Estimated by a model fitted to DFT

When an Y(0001) coating on AlN(10−10) is calculated with surrogate r2SCAN+rVV10 (remark: this method failed its lab check), the interface separation energy is 2.65 J/m². We ran surrogate r2SCAN+rVV10 on α-CdP2(100) covered by rhombohedral NdAlO3(01-12) and found that its work of separation per unit area is 1.32 J/m². We ran surrogate r2SCAN+rVV10 on PuBr3-type DyCl3(001) covered by c-BN(110) and found that its work of separation per unit area is 0.27 J/m². When M'-GdTaO4(001) covered by cubic GaAs(110) is calculated with surrogate r2SCAN+rVV10, the work of separation per unit area is 0.57 J/m². We ran surrogate r2SCAN+rVV10 on tetragonal Nb5Ge3(211) covered by rhombohedral Pd20Te7(11-20) and found that its work of separation per unit area is 3.43 J/m². We ran surrogate r2SCAN+rVV10 on cubic GaAs(111)B covered by L21 Co2MnAl(111) (remark: this method failed a lab check: work of separation) and found that its work of separation per unit area is 3.05 J/m². When hexagonal Mg(0001) covered by D03 Fe3Si(100) is calculated with surrogate r2SCAN+rVV10, the work of separation per unit area is 2.33 J/m². When rhombohedral RbErO2(10-14) covered by monoclinic HfS3(001) is calculated with surrogate r2SCAN+rVV10, the work of separation per unit area is 0.46 J/m². When cubic RbCaF3(110) covered by B27-TiB(001) is calculated with surrogate r2SCAN+rVV10 (remark: this method failed a lab check: work of separation), the work of separation per unit area is 1.38 J/m². We ran surrogate r2SCAN+rVV10 on cubic MgAu(110) covered by cubic Laves phase PrPt2(110) and found that its work of separation per unit area is 2.4 J/m². When fcc Al(111) covered by cubic SrPd2(111) is calculated with surrogate r2SCAN+rVV10, the work of separation per unit area is 2.54 J/m². When Pnma BaBr2(001) on R-3m CaGa2As2(10-14) is calculated with surrogate r2SCAN+rVV10, the work of separation per unit area is 0.53 J/m².